ML-DFT-r2SCAN predicts that the tantalum platinum telluride TaPtTe3 (R-3m, no. 166) has a lowest volume plasmon energy Ep of 18.2 eV.